Calculated results with some random noise added

Q: What does approximate HSE06 give for the Ga_Mg-Na_Mg complex in MgO [Fm-3m]?
A: The ε(0/-2) referenced to the valence band edge is 7.06 eV.

Q: What does approximate HSE06 give for the S_O-Li_i complex in monoclinic HfO2 (remark: S_O–Li_i(+7) may not be converged; S_O–Li_i(+5) may not be converged; the host may rearrange around S_O–Li_i(+7); a level of S_O–Li_i may be missing)?
A: The +7/+5 thermodynamic level (from VBM) is 0.68 eV.

Q: What does approximate HSE06 give for a nearest-neighbor pair of arsenic substituting for germanium and substitutional arsenic on the germanium sublattice in diamond-cubic Ge?
A: The transition level above valence band (+1/0) is 0.48 eV.

Task: estimate the approximate HSE06 result for Sn occupying one C site and one Sn atom in place of a host C atom on neighbouring sites in C [Fd-3m] (remark: Sn_C–Sn_C(+2) may not be converged; Sn_C–Sn_C(+1) may not be converged).
Answer: ε(+2/+1) referenced to the valence band edge 1.47 eV